ML-r²SCAN predicts that CaY6MgNb6Ni2 [I4/mmm] has a mean interband ε2 from 800 to 2500 nm of 44.8. ML-r²SCAN gives Lu₂GaSi [Amm2, no. 38] a mean interband ε2 from 800 to 2500 nm of 18.4. ML-r²SCAN gives ScNiZn2 [Cmcm] a mean interband ε2 from 800 to 2500 nm of 36.2. ML-r²SCAN gives LaY₃Mg₂In₄ [P3m1, no. 156] a mean interband ε2 from 800 to 2500 nm of 32.3. ML-r2SCAN+rVV10 predicts that LaTi₃P₄ [R3, no. 146] has a mean interband ε2 from 800 to 2500 nm of 24.6. ML-r²SCAN gives La3Cu2Pt7 [R-3m] a mean interband ε2 from 800 to 2500 nm of 45.2. ML-r2SCAN+rVV10 gives Zr₂AsPN₂ [Pm, no. 6] a mean interband ε2 from 800 to 2500 nm of 7.2. ML-r²SCAN gives Nb6TaIr [Amm2] a mean interband ε2 from 800 to 2500 nm of 57.2. ML-r²SCAN gives Sc₃GaSi₄Se₄ [Immm, no. 71] a mean interband ε2 from 800 to 2500 nm of 11.5. ML-r²SCAN predicts that In₄Fe₂SnSi [P6̄m2, no. 187] has a mean interband ε2 from 800 to 2500 nm of 48.6. ML-r²SCAN predicts that Ti₄Ni₂P₃ [Amm2, no. 38] has a mean interband ε2 from 800 to 2500 nm of 39.4. ML-r²SCAN gives Zr₂Sc₅BeTlB₁₁ [P4/nmm, no. 129] a mean interband ε2 from 800 to 2500 nm of 25.6.